In place of calculations or measurements, all entries below give a machine-learned model's estimate of what the named method would yield. Some random noise has been added.

Estimated relaxed separation energy per unit area for Cr(110)/ZnO(10-10) (wurtzite structure) with 13.9 N atoms per square nanometre between film and substrate (remark: not checked against measurements) (estimated r2SCAN): about 0.73 J/m2.
Checked the estimated r2SCAN relaxed separation work for Tl(0001) on MgF2(101) (rutile structure) with F at 1.30 monolayer coverage trapped beneath the film (remark: not checked against measurements) and got 0.7 J/m².
In the case of the TiN(001)/ilmenite-type ZnTiO3(10-14) boundary decorated with an amount of C equivalent to 0.17 ML (remark: not checked against measurements), the interfacial work of separation (both surfaces relaxed, impurity retained by the one that binds it more strongly) from estimated r2SCAN is 1.4 J/m2.
Estimated HSE06 predicts the binding energy (neutral pair relative to its separate neutral parts, positive if bound) for the first-neighbour pair formed by the Li interstitial and substitutional Ru on the Ga site in InGaAs2 to be about 0.4 eV.
The estimated r2SCAN functional places the segregation energy (minimum dopant energy over interface sites minus its energy within the semiconductor) for one Au atom in an interstitial position at the buried interface of Yb3Ge5 (AlB2 type with ordered vacancies)-covered Si(111) (remark: an idealized interface) at -1.8 eV.
What does estimated HSE06 give for the neutral-state binding energy of Br on the N sublattice immediately neighbouring Ga substituting for B in BN (P63/mmc)? 4.4 eV.
Estimated neutral binding energy (referenced to the two isolated neutral defects, positive if pairing is favoured) for substitutional Te on the Ge site and an extra Ni atom between lattice sites side by side in Ge (Fd-3m) (estimated HSE06): 0.1 eV.
We report the estimated HSE06 binding energy (neutral pair relative to its separate neutral parts, positive if bound) for the Nb interstitial immediately neighbouring one Re atom in place of a host Si atom in Si (Fd-3m) as 2.2 eV.
For the 1NN complex of an interstitial F atom with F at an interstitial site in SiGe, the binding energy (energy released when two neutral defects form a neutral pair) at the estimated HSE06 level of theory is 1.3 eV.
The stepwise interstitial binding energy that estimated HSE06 assigns to a vacancy whose nearest neighbours include four Mg in Si (Fd-3m) after capturing interstitial Pd (remark: all defects neutral) is 2.55 eV.
When a single Te atom replacing Si at the Si(001) face beneath a layer of VGe2 (remark: an idealized interface) is treated with estimated r2SCAN, the segregation energy (minimum dopant energy over interface sites minus its energy within the semiconductor) is about -2.1 eV.
Estimated HSE06 puts the binding energy (neutral pair relative to its separate neutral parts, positive if bound) for the first-neighbour pair formed by an extra S atom between lattice sites and a single Cl interstitial in zinc-blende GaSb at about 1.0 eV.
The estimated r2SCAN value of the segregation energy (final minus initial energy as the dopant leaves the semiconductor interior for the best interface site) for the PdSn3/Si(001) heterointerface hosting an extra Cl atom between lattice sites (remark: an idealized interface) is -3.57 eV.
The estimated HSE06 functional places the trap binding energy (last interstitial only, all species neutral, positive if trapped) for the defect in Ge made by adding one Ni atom in an interstitial position to the vacancy-centred SnV cluster at about 2.9 eV.
Note on the defect in Si made by adding a single B interstitial to a vacancy whose nearest neighbours include four Zn (remark: all defects neutral): binding energy of the added interstitial with estimated HSE06 is 2.20 eV.
Our estimated HSE06 estimate of the trap binding energy (last interstitial only, all species neutral, positive if trapped) for the complex formed when one Al atom in an interstitial position joins a monovacancy with four P substituted in its first shell in silicon is 3.9 eV.
Going by estimated HSE06, the binding energy (energy released when two neutral defects form a neutral pair) for interstitial Al with interstitial O as its nearest neighbour in rock-salt MgO should be 7.80 eV.
[estimated r2SCAN] The dopant segregation energy for substitutional Te on the Ge site located at the Ge(001)/Ca5Si3 boundary (remark: an idealized interface) is -2.0 eV.
